Estimated by a model fitted to DFT

Crystal, Symmetry, Case, Functional, Remark, (+1/0) CTL above the VBM [eV]
alpha-quartz SiO2, #154, Se_O-Hf_Si associate, ML-estimated hybrid DFT (HSE06), shallow levels aren't counted, 2.19
tetragonal HfSiO4, #141, Sr_Si-Al_Si associate, ML-predicted hybrid DFT (HSE06), shallow levels aren't counted, 0.9